# ML estimates for possibly hypothetical materials

Formula & Symmetry & System & Functional & Remark & Result \\
\hline
rhombohedral tristrontium aluminate (Sr$_{3}$Al$_{2}$O$_{6}$) & R3c, No. 161 & (01-15) surface & ML-DFT-r2SCAN & - & ionisation energy 4.18 eV \\
Zn5Ni2Pt & Pmmn & - & ML-DFT-r2SCAN & - & Drude plasma energy ħΩ_p 5.74 eV \\
SrMoO$_{4}$ (001) [I4$_{1}$/a] with a CaTe (100) [Fm-3m] overlayer & - & - & ML-r²SCAN+rVV10 & this method failed a lab check & W$_{sep}$ 0.66 J m⁻² \\
In2AlP3 & I-4m2 & (112) surface, from the bulk band edges & ML-DFT-r2SCAN & - & ionisation energy 5.52 eV \\
trigonal Rb$_{3}$NaNp$_{2}$O$_{9}$ & P-3m1, No. 164 & - & ML-DFT-HSE06 & - & predicted E$_{gap}$ 2.62 eV \\
tetragonal SrMgAsF & P4/nmm, No. 129 & - & ML-DFT-HSE06 & - & optical dielectric constant 5.45 \\
Ta2Po3Se8 & Pbam & (210) surface & ML-DFT-r2SCAN & - & surface energy 0.14 J m⁻² \\
Ca3Rh3Zn & Cmcm & - & ML-DFT-r2SCAN & - & G-modulus 30.5 GPa \\